Estimates for ideal, clean interfaces

{"formula": "Fd-3m NdPt2(100) on R-3m Sb(0001)", "xc": "ML-predicted r2SCAN+rVV10", "work of separation [J/m²]": 1.73}
{"formula": "Pm-3m MgAg(110) on Fm-3m Li2Te(111)", "xc": "ML-predicted r2SCAN+rVV10", "remark": "this method failed a lab check: work of separation", "work of separation [J/m²]": 0.47}
{"formula": "Pa-3 ZnSe2(100) on F-43m GaN(100)", "xc": "ML-predicted r2SCAN+rVV10", "work of separation [J/m²]": 2.69}
{"formula": "TaB(010) [Cmcm] deposited on ScNbO4(010) [P2/c]", "xc": "ML-predicted r2SCAN+rVV10", "remark": "this method failed a lab check: work of separation", "work of separation [J/m²]": 2.6}
{"formula": "Cu2ZnGeS4(110) [I-42m] deposited on YNiBi(110) [F-43m]", "xc": "ML-predicted r2SCAN+rVV10", "work of separation [J/m²]": 1.42}
{"formula": "I4/mmm TiAl3(101) on Fm-3m KI(110)", "xc": "ML-predicted r2SCAN+rVV10", "remark": "this method failed a lab check: work of separation", "work of separation [J/m²]": 0.47}
{"formula": "Mo3Ga(111) [Pm-3n] deposited on LaMg2(111) [Fd-3m]", "xc": "ML-predicted r2SCAN+rVV10", "work of separation [J/m²]": 3.01}
{"formula": "I41/amd Mo2N(001) on Fm-3m ScSe(100)", "xc": "ML-predicted r2SCAN+rVV10", "work of separation [J/m²]": 1.73}
{"formula": "ScAlO3(100) [Pnma] deposited on HfO2(100) [Pca2_1]", "xc": "ML-predicted r2SCAN+rVV10", "work of separation [J/m²]": 2.46}
{"formula": "Ge(100) [Fd-3m] deposited on Sr2ZnN2(001) [I4/mmm]", "xc": "ML-predicted r2SCAN+rVV10", "work of separation [J/m²]": 1.84}
{"formula": "Ba2BiSbO6(0001) [R-3] deposited on Ta3N5(001) [Cmcm]", "xc": "ML-predicted r2SCAN+rVV10", "work of separation [J/m²]": 1.61}
{"formula": "InGaN2(100) [Pmc2_1] [wurtzite (11-20)] deposited on Ga2O3(100) [C2/m]", "xc": "ML-predicted r2SCAN+rVV10", "work of separation [J/m²]": 0.73}
{"formula": "Y2C(0001) [R-3m] deposited on VB2(10-12) [P6/mmm]", "xc": "ML-predicted r2SCAN+rVV10", "work of separation [J/m²]": 3.39}
{"formula": "Pa-3 PdSb2(110) on F-43m SiGe(110)", "xc": "ML-predicted r2SCAN+rVV10", "remark": "this method failed a lab check: work of separation", "work of separation [J/m²]": 1.86}
{"formula": "PaN(100) [Fm-3m] deposited on SrMg2Sb2(0001) [P-3m1]", "xc": "ML-predicted r2SCAN+rVV10", "remark": "this method failed a lab check: work of separation", "work of separation [J/m²]": 1.15}
{"formula": "P4/mmm TiAlN2(001) [rock salt (100)] on Fm-3m Cu(110)", "xc": "ML-predicted r2SCAN+rVV10", "work of separation [J/m²]": 2.21}
{"formula": "Pm-3m TiIr3(110) on Im-3m Cr(100)", "xc": "ML-predicted r2SCAN+rVV10", "work of separation [J/m²]": 5.05}
{"formula": "corundum-type Ga2O3(0001)–CuZn(110) interface", "xc": "ML-predicted r2SCAN+rVV10", "remark": "this method failed a lab check: a work of adhesion's change between two substrates", "work of separation [J/m²]": 1.42}
{"formula": "ZrW2(110) [Fd-3m] deposited on TaSi2(10-10) [P6_422]", "xc": "ML-predicted r2SCAN+rVV10", "work of separation [J/m²]": 5.29}
{"formula": "Sr2Nb2O7(010) [Cmc2_1] deposited on CaSnO3(100) [Pnma]", "xc": "ML-predicted r2SCAN+rVV10", "work of separation [J/m²]": 1.19}
{"formula": "ZrTe3(10-1) [P2_1/m] deposited on NiAl(110) [Pm-3m]", "xc": "ML-predicted r2SCAN+rVV10", "work of separation [J/m²]": 1.23}
{"formula": "Pm-3m PrMg(100) on P63/mmc BaAgP(10-10)", "xc": "ML-predicted r2SCAN+rVV10", "remark": "this method failed a lab check: work of separation", "work of separation [J/m²]": 1.35}
{"formula": "P6/mmm MgB2(0001) on I-42d CuAlSe2(110)", "xc": "ML-predicted r2SCAN+rVV10", "remark": "this method failed a lab check: work of separation", "work of separation [J/m²]": 1.39}
{"formula": "Immm LiC(101) on P-4m2 AlInP2(100) [zincblende (110)]", "xc": "ML-predicted r2SCAN+rVV10", "work of separation [J/m²]": 0.67}
{"formula": "W(100) [Pm-3n] deposited on RuO2(110) [P4_2/mnm]", "xc": "ML-predicted r2SCAN+rVV10", "work of separation [J/m²]": 4.18}
{"formula": "ThRh3(110) [Pm-3m] deposited on Pt(110) [Fm-3m]", "xc": "ML-predicted r2SCAN+rVV10", "work of separation [J/m²]": 5.32}
{"formula": "Fm-3m Ag(100) on Fm-3m LaMg3(100)", "xc": "ML-predicted r2SCAN+rVV10", "work of separation [J/m²]": 1.99}
{"formula": "YOF(01-12) [R-3m] deposited on Ca2SnO4(010) [Pbam]", "xc": "ML-predicted r2SCAN+rVV10", "work of separation [J/m²]": 1.28}
{"formula": "Cu(110) [Fm-3m] deposited on CoSb3(110) [Im-3]", "xc": "ML-predicted r2SCAN+rVV10", "remark": "this method failed a lab check: work of separation", "work of separation [J/m²]": 2.24}
{"formula": "MoP2(010) [Cmc2_1] deposited on TeO3(10-11) [R-3c]", "xc": "ML-predicted r2SCAN+rVV10", "remark": "this method failed a lab check: work of separation", "work of separation [J/m²]": 3.09}
{"formula": "GaSb(110) [F-43m] deposited on RbTbS2(10-14) [R-3m]", "xc": "ML-predicted r2SCAN+rVV10", "work of separation [J/m²]": 0.42}
{"formula": "In(101) [I4/mmm] deposited on Na(100) [Im-3m]", "xc": "ML-predicted r2SCAN+rVV10", "work of separation [J/m²]": 0.84}